crystal, symmetry, method, elastic stiffness constant C66 [GPa]
Lu1 S4 Sc5, "I422, tetragonal", ML-r2SCAN meta-GGA, 69.9